Surrogate-model predictions

| Formula | Functional | Remark | Work of separation [J/m^2] |
|---|---|---|---|
| β-Mn-type Mo3Al2C(100) grown on monoclinic NbAs2(20-1) | estimated r2SCAN+rVV10 | - | 2.7 |
| rhombohedral PdCoO2(01-15) grown on orthorhombic HfSi2(021) | estimated r2SCAN+rVV10 | - | 3.3 |
| P6/mmm ScB2(0001) on Fm-3m Na2Se(110) | estimated r2SCAN+rVV10 | this method failed a lab check: work of separation | 1.2 |
| CrB-type TaB(001) grown on monoclinic Ni5Ge3(110) | estimated r2SCAN+rVV10 | - | 4.3 |
| bcc W(110) grown on tetragonal CrO2(101) | estimated r2SCAN+rVV10 | - | 3.5 |
| Tl(0001) in contact with ZnF2(110) (rutile structure) | estimated r2SCAN+rVV10 | this method failed a lab check: a work of adhesion's change between two substrates | 0.5 |
| cubic LaS(100) grown on cubic CaSe(100) | estimated r2SCAN+rVV10 | this method failed a lab check: work of separation | 1.3 |
| bcc Li(110) grown on orthorhombic RuP2(010) | estimated r2SCAN+rVV10 | this method failed a lab check: work of separation | 2.1 |